Approximate values from a learned model for possibly hypothetical materials.

[an ML model of a dielectric-dependent hybrid + spin-orbit coupling] SrTiO3/CaHfO3 heterostructure, pseudomorphic on SrTiO3(001) (remark: this method failed a lab check): conduction band offset Ec(CaHfO3) − Ec(SrTiO3) = 2.65 eV
[ML-r2SCAN] WIr3 contact on InAlP2(110): interface energy E_int = 1.14 J m⁻²
[ML-HSE06 + spin-orbit coupling] In0.8125Al0.125Ga0.0625As/In0.25Al0.6875Ga0.0625P0.3125Sb0.6875 heterostructure, pseudomorphic on InP(001) (remark: this method failed a lab check): valence band offset Ev(In0.8125Al0.125Ga0.0625As) − Ev(In0.25Al0.6875Ga0.0625P0.3125Sb0.6875) = -0.30 eV
[ML-PBEsol] BaYScFe2Ge3 (space group P1): G = 38.6 GPa
[ML-HSE06] Cd2ZnS3 (space group Cmc2_1), (310) slab, from the bulk band edges: ionisation energy = 6.71 eV
[ML-r2SCAN] NiCaSiN (space group I4mm): formation energy per atom = -0.97 eV atom⁻¹
[ML-r2SCAN] crystalline Pd3Al on amorphous ZrO2 (remark: a learned potential made the glass): work of adhesion Wad for rigid separation = 1.46 J m⁻²
[ML-r2SCAN] CdLiCsAs2O7 (space group Pmc2_1): hole effective mass mp* = 7.1 m₀
[ML-r2SCAN+rVV10] Co(0001)/C49-structured TiSi2(111) (remark: this method failed a lab check): work of separation (WoS) = 3.62 J m⁻²
[ML-r2SCAN+rVV10] TiN(110) contact to BiOCl monolayer: work of adhesion W_adh for rigid separation = 1.48 J m⁻²
[ML-HSE06 + spin-orbit coupling] In0.25Ga0.75As0.1875Sb0.8125/Al0.25Ga0.75Sb heterostructure, pseudomorphic on InAs(001) (remark: this method failed a lab check): valence band offset Ev(In0.25Ga0.75As0.1875Sb0.8125) − Ev(Al0.25Ga0.75Sb) = 0.07 eV
[an ML model of a dielectric-dependent hybrid + spin-orbit coupling] β-Al0.75In0.25GaO3/β-Al0.5Ga1.5O3 heterostructure, pseudomorphic on β-AlGaO3(−201) (remark: this method failed a lab check): valence band offset Ev(β-Al0.75In0.25GaO3) − Ev(β-Al0.5Ga1.5O3) = 0.15 eV
[ML-DD-RSH-CAM] Gd2Zr2Se7 (space group C2/m), Sn on Zr's site (remark: further charges may be stable): (+/0) defect level above the top of the valence band = 0.32 eV
[ML-r2SCAN+rVV10] F-43m CdSe(110)/C2/c CaAl4O7(100) stack (remark: this method failed a lab check): work of interfacial separation = 0.54 J m⁻²
[ML-r2SCAN] As in hcp Co at 600 K: ΔG_seg at grain boundaries = -0.50 eV
[ML-HSE06] amorphous Ga89Al11 oxide (remark: a learned potential made the glass): estimated Eg (with band tails) = 4.16 eV
[ML-r2SCAN+rVV10 with HSE06 band edges] P2_1/m V2O5(001)/P6_3mc BeO(10-10) stack: valence band offset Ev(V2O5) − Ev(BeO) = -1.07 eV
[ML-r2SCAN+rVV10] Nb2LiB6 (space group P6/mmm): G = 227 GPa
[ML-HSE06] Al6In2ZnSiN10 (space group P1): estimated band-gap energy = 3.86 eV
[ML-r2SCAN+rVV10] Ba3Hf2S7 (space group I4/mmm) (remark: without LO-TO splitting): maximum zone-center phonon frequency (no LO-TO splitting) = 384 cm-1
[ML-r2SCAN+rVV10 with HSE06 band edges] P-3m1 Ag2BaS2(10-11)/Pm-3m Sr3BiN(110) stack: valence band offset Ev(Ag2BaS2) − Ev(Sr3BiN) = -1.88 eV
[ML-HSE06] SrOHBr (space group Pnma), V_{Br} defect (remark: further charges may be stable): (+/0) defect level above the top of the valence band = 4.73 eV
[ML-r2SCAN+rVV10] GaWS (space group R-3m): G = 38.9 GPa
[ML-r2SCAN] Nb4AlGa7 (space group Cmcm): plasma energy ħω_p (r2SCAN) = 2.49 eV